1. In3 Sr1 [P6₃/mmc, #194], diffusion of interstitial indium, path: the easiest: ML-r2SCAN on a learned potential's paths migration energy barrier 0.08 eV
2. O1 Se7 Zn8 [F4̄3m, #216], diffusion of interstitial zinc, ion charge: 2, path: the easiest: ML-HSE06 on a learned potential's paths migration energy barrier 0.62 eV
3. O4 Sc3 [P2₁/c, #14], oxygen vacancy diffusion, ion charge: -2, path: the easiest: ML-HSE06 on a learned potential's paths migration energy barrier 1.67 eV
4. Cr1 P4 [C2/c, #15], phosphorus vacancy diffusion, path: the easiest: ML-HSE06 on a learned potential's paths migration energy barrier 0.70 eV
5. Ba3 Nb2 O9 Sr1 [P6₃/mmc, #194], diffusion of interstitial barium, ion charge: 2, path: the easiest: ML-HSE06 on a learned potential's paths migration energy barrier 0.40 eV
6. Ge3 N4 W1 [P6₃, #173], diffusion of interstitial germanium, ion charge: 2, path: the easiest: ML-r2SCAN on a learned potential's paths migration energy barrier 0.58 eV
7. Cu1 O3 Ra2 [C2, #5], radium vacancy diffusion, ion charge: 2, path: the easiest: ML-r2SCAN on a learned potential's paths migration energy barrier 1.24 eV
8. Al1 La2 O6 Rh1 [P2₁/c, #14], diffusion of interstitial aluminum, ion charge: 2, path: the easiest: ML-r2SCAN on a learned potential's paths migration energy barrier 1.05 eV
9. As1 O4 Pr1 [I4₁/amd, #141], praseodymium vacancy diffusion, ion charge: 3, path: the easiest: ML-HSE06 on a learned potential's paths migration energy barrier 2.23 eV
10. C₂₆H₃₆Br₂N₄O₆ [P1̄, #2], nitrogen vacancy diffusion, ion charge: 2, path: the easiest: ML-HSE06 on a learned potential's paths migration energy barrier 1.13 eV
11. Br3 F4 Sb3 Sr5 [P2₁/c, #14], fluorine vacancy diffusion, ion charge: -1, path: the easiest: ML-HSE06 on a learned potential's paths migration energy barrier 1.07 eV
12. Cs1 S2 Sc1 [P6₃/mmc, #194], diffusion of interstitial sulfur, path: the easiest: ML-r2SCAN+rVV10 on a learned potential's paths migration energy barrier 0.41 eV